RbRuCl6 (space group R-3m) by ML-r²SCAN+rVV10 -> hole mass 2.25 m_e